Surrogate-model predictions

{"formula": "Cmc21 SrBi2Ta2O9(110) on P63/mmc MoS2(0001)", "xc": "ML-predicted r²SCAN+rVV10", "work of interfacial separation [J/m²]": 0.35}
{"formula": "PdCu3(111) grown on MgAl2C2(0001)", "xc": "ML-predicted r²SCAN+rVV10", "remark": "this method failed a lab check: work of separation", "work of interfacial separation [J/m²]": 2.24}